Estimates, from a fitted model

For each compound: ML-estimated CTE [10⁻⁶/K]; ML-estimated atomic volume [Å³/atom]
LiAg₃(IrS₃)₂: 10.8 18.5
hexagonal Sc₂CSe (P6₃/mmc, No. 194): 10.1 16.5
Zn₆Ge₃As₂O₁₅: 7.0 13.0
Sn(CrO₄)₂: 12.5 14.5
NaTbNd₄GeS₁₀: 12.4 22
Ag5F12 (P21/c): 21.0 13.8
Hg₃I₅: 34.3 39
NaSrInBr₆: 28.3 33
Mn₃Cu₂O₇.₃₆I₀.₆₄: 10.7 11.0
hexagonal Ir₀.₆Re₀.₄ (P6₃/mmc, No. 194): 5.5 14.2
Ga₄Ti₃S: 12.8 15.7
Dy₂Se₃: 12.1 25
CaFe₂(AsO₄)₂: 9.8 12.6
Fe₀.₉₉Cr₁.₀₁O₃: 8.7 9.8
I₃C: 34.7 36
CuNi2O4: 9.9 9.7
LaMo₀.₇₃Ca₀.₂₇O₃: 9.6 13.4
Ca₇MoPt₉O₂₈: 8.6 13.0
Na₂MgC₅N₈: 20.4 12.4
ZrFe₂Al: 11.3 14.2
tetragonal GdCl₀.₉₅F₀.₀₅O (P4/nmm, No. 129): 14.8 17.2
Cs2IrOsBr10: 31.8 33
Na₀.₉₄V₀.₆Co₀.₄O₂: 14.4 12.1
Cd₂Re₂Te₁.₀₅O₅.₉₅: 6.8 14.5